Estimates, from a fitted model

Columns: ML-estimated mean atomic volume [Å³ per atom]; ML-estimated total thermal conductivity [W/m·K]; ML-estimated tensile modulus [gigapascals]; ML-estimated highest optical phonon frequency [THz]; ML-estimated melting point [K]
Cs8Rb3Te6 = 50.8 0.69 13.0 2.90 940
Yb4Au2O9 = 12.96 3.37 153 20.1 2013
KCdBi (P4/nmm, No. 129) = 34.3 1.26 30.0 4.04 802
KLi6Bi0.9Ir0.1O6 = 10.65 2.43 113 20.6 1181
SiH2CBr3 = 22.2 1.46 11.8 65.7 324
Rb7BaP3O12 = 18.51 0.79 42.2 31.2 1303
Rb3Ba2SbO6 = 18.99 0.96 68 17.8 1496
LaCl3O12 = 13.71 2.11 38.4 36.5 535
K2SrS2O8 = 14.08 1.43 52 34.6 1139
SrMo(PO4)2 = 13.14 3.66 98 35.5 1383
Ni9Ge4 = 11.65 17.5 152 8.96 1300
Li4Pd3P3FO12 = 11.78 3.71 83 34.1 1177
Al6Cl3O7F = 12.96 6.2 152 28.4 1576
C9H3BBr4F2N2 = 15.83 1.88 11.6 98.6 518
Nd3Co29Ge4Pd10 = 13.47 11.3 162 9.19 1473
K2As2H2O7 = 14.23 1.48 41.9 53.1 741
InBi2Se2BrCl4 = 27.6 0.53 31.3 7.88 725
Nd2CoC = 21.6 3.43 62 16.4 1383
RbTmSiO4 = 14.52 2.03 120 29.3 1841
H8AuC2O2ClN4 = 10.68 1.20 18.4 108 422
Sr3LaSbO3 = 22.8 1.90 90 13.8 2082
Mn2Mo9Ge8 = 14.79 6.6 264 10.0 1806
BaMgH22B6O22 = 8.68 1.50 43.6 113 597
Cu2Co3H29N7Cl7O7 = 9.99 1.83 34.1 91.9 596
SmHf4Al9Pt3 = 17.44 12.3 202 12.0 1951
Sr4OF6 = 16.37 2.70 95 12.1 1787
CrSi2H4SeO = 14.53 2.57 34.6 67.9 645
Cs2NaV3H2O10 (P-1, No. 2) = 16.02 1.20 34.3 52.1 817
CaNiSn = 21.3 16.4 80 6.50 1285
Na2CdSi3Se8 = 26.0 0.79 31.0 14.4 901
Ce3H2Ga = 21.9 2.00 72 20.0 1220
SnBS3 (Pm-3m, No. 221) = 20.7 1.97 40.5 25.4 865